Machine-learning estimates, not calculations

We ran ML-predicted r²SCAN+rVV10 on a film of Al (001) on Al-terminated V2AlC (0001) (remark: this method has passed no lab check, and failed one on pairs that react) and found that its work of separation W_sep is 2.34 J/m2.
We ran ML-predicted r²SCAN+rVV10 on a Pt (111)/PrPt2 (110) stack and found that its work of separation W_sep is 3.71 J/m2.